Surrogate-model predictions

Al on Si's site next to Zr on Si's site in HfSiO4 [I41/amd] was studied in ML-HSE06 (remark: shallow levels aren't counted), where its ε(-1/-3) referenced to the valence band edge equals 7.01 eV.